Properties predicted by machine learning for materials that may not exist:

We ran ML-r²SCAN with HSE06 band edges on Rh2Si/N-terminated diamond (001) (remark: this method failed a lab check) and found that its ΦBn is 3.2 eV.
When SnS2 (0001) (P-3m1) on SiC2N4 (111) (Pn-3m) is calculated with ML-r²SCAN+rVV10 with HSE06 band edges, the valence band offset (SnS2 relative to SiC2N4) is -0.2 eV.
When C10H13ClN4O3 in P-1 is calculated with ML-r2SCAN (remark: without LO-TO splitting), the ω_max(Γ) is 3223 cm⁻¹.
When VSnIrO6F2 in P2_1 is calculated with ML-r²SCAN+rVV10 (remark: without LO-TO splitting), the ω_max(Γ) is 889 cm⁻¹.
We ran ML-r2SCAN on SiO2/HfO2 (amorphous, oxide dipole layer with Y/Zr = 75/25) (remark: a learned potential made the glass; this method failed a lab check; the HfO2 is largely crystalline) and found that its change in threshold voltage is -0.31 V.
When the (021) surface of Sr3MgPt3 in Cmcm is calculated with ML-r2SCAN, the surface energy per unit area is 0.7 J/m^2.
When TiSi2 (021) (Cmcm) on top of Al (111) (Fm-3m) is calculated with ML-r²SCAN+rVV10 (remark: this method failed a lab check), the work of separation W_sep is 2.1 J/m^2.
When S incorporated on the F sublattice in potassium magnesium fluoride in Pm-3m (in the growth that favours it most) is calculated with ML-r²SCAN with HSE06 band edges (remark: further charges may be stable), the formation energy with the Fermi level at midgap is 3.5 eV.
When β-In0.25Ga1.75O3/β-Sc2S3 on β-Al1.5Ga0.5O3(−201) is calculated with an ML model of a dielectric-dependent hybrid with spin–orbit coupling (remark: this method failed a lab check), the conduction band offset (β-Sc2S3 relative to β-In0.25Ga1.75O3) is -0.3 eV.
We ran ML-r2SCAN on Sr and Rb on each other's sites in Rb2SrO2 in Pbcn (charge: 0) and found that its energy cost of swapping two nearby atoms is 0.6 eV.
When Ca4Y2HoSbO11 in P-31c is calculated with ML-r²SCAN and HSE06, the static dielectric constant is 17.
We ran ML-r²SCAN+rVV10 with HSE06 band edges on Fd-3m LaMg2(110) on P63/mmc YCuO2(10-10) (remark: this method failed a lab check) and found that its ΦBn is 1.2 eV.